YCu2 on InAs(110) by ML-r2SCAN → areal energy density of the interface -0.82 J/m2
TaTe2 on ZnO(000-1) by ML-r2SCAN → areal energy density of the interface 0.45 J/m2
ZrNi₂Si₂/InGaP₂(001) interface by ML-r2SCAN → areal energy density of the interface 0.59 J/m2
ScCo/SiGe(001) interface by ML-r2SCAN → areal energy density of the interface -0.08 J/m2
HfGe2 on AlGaN2(10-10) by ML-r2SCAN → areal energy density of the interface 0.55 J/m2
Ta₂Ni/AlN(101̄0) interface by ML-r2SCAN → areal energy density of the interface 2.46 J/m2
TiSe on GaAs(110) by ML-r2SCAN → areal energy density of the interface 0.78 J/m2
Sc₂Pt/Si(001) interface, with interfacial Al by ML-r2SCAN → areal energy density of the interface 0.18 J/m2
Nb2AlC on Si(001) by ML-r2SCAN → areal energy density of the interface 0.64 J/m2
Nb₅Si₃/InGaAs₂(110) interface by ML-r2SCAN → areal energy density of the interface 1.18 J/m2
VNi₃/InP(110) interface by ML-r2SCAN → areal energy density of the interface 0.56 J/m2
YNi/ZnTe(001) interface by ML-r2SCAN → areal energy density of the interface -0.74 J/m2
TiSb/CdSe(101̄0) interface by ML-r2SCAN → areal energy density of the interface 0.15 J/m2
Ni2B on In2AsP(110) by ML-r2SCAN → areal energy density of the interface 1.11 J/m2
VN/Cd₂SeTe(110) interface by ML-r2SCAN → areal energy density of the interface 0.82 J/m2
ZrTe₃/GaN(101̄0) interface by ML-r2SCAN → areal energy density of the interface 1.16 J/m2
RhSi on Ga2AsSb(001) by ML-r2SCAN → areal energy density of the interface 1.05 J/m2
YRh/CdSe(101̄0) interface by ML-r2SCAN → areal energy density of the interface -0.83 J/m2
Rh2Sn on ZnS(001) by ML-r2SCAN → areal energy density of the interface 1.06 J/m2
WC/AlAs(001) interface by ML-r2SCAN → areal energy density of the interface 2.81 J/m2
Ti₂Pd₃/InAs(001) interface by ML-r2SCAN → areal energy density of the interface 0.33 J/m2
Eu/β-Ga₂O₃(001) interface by ML-r2SCAN → areal energy density of the interface -4.89 J/m2
ScNi/Si(111) interface by ML-r2SCAN → areal energy density of the interface -0.72 J/m2
Ni2Si on AlGaN2(000-1) by ML-r2SCAN → areal energy density of the interface 2.22 J/m2